Machine-learning estimates, not calculations

Cu6Sn5 (001) with a zirconium disilicide (021) overlayer | ML-r2SCAN+rVV10 | ideal work of separation: 1.94 J/m2
RbLuO2 (10-14) with a calcium tungstate (112) overlayer | ML-r2SCAN+rVV10 | ideal work of separation: 0.85 J/m2
hexagonal cadmium sulfide (11-20) with a Bi3Se4 (0001) overlayer | ML-r2SCAN+rVV10 (remark: this method failed a lab check: work of separation) | ideal work of separation: 0.23 J/m2
osmium monosilicide (110) with an YMg (110) overlayer | ML-r2SCAN+rVV10 (remark: this method failed a lab check: work of separation) | ideal work of separation: 3.41 J/m2
lead selenide (111) with an aluminum (111) overlayer | ML-r2SCAN+rVV10 (remark: this method failed a lab check: work of separation) | ideal work of separation: 0.45 J/m2
lithium sulfide (111) with a Bi4O7 (010) overlayer | ML-r2SCAN+rVV10 | ideal work of separation: 0.9 J/m2
gallium phosphide (110) with a bismuth sulfide (100) overlayer | ML-r2SCAN+rVV10 | ideal work of separation: 0.49 J/m2
tungsten disulfide (0001) with a RbDyO2 (10-14) overlayer | ML-r2SCAN+rVV10 | ideal work of separation: 0.42 J/m2
trigonal praseodymium(III) oxide (0001) with an AuZn (110) overlayer | ML-r2SCAN+rVV10 (remark: this method failed a lab check: work of separation) | ideal work of separation: 1.17 J/m2
Ir(111) on MoO3(100) (molybdite structure) | ML-r2SCAN+rVV10 (remark: this method failed a lab check: a work of adhesion's change between two substrates) | ideal work of separation: 1 J/m2
yttrium pyrogermanate (001) with a lithium antimonide (100) overlayer | ML-r2SCAN+rVV10 | ideal work of separation: 1.51 J/m2
Pm-3m BaMoO3(100) on P63/mmc Mg(0001) | ML-r2SCAN+rVV10 | ideal work of separation: 1.42 J/m2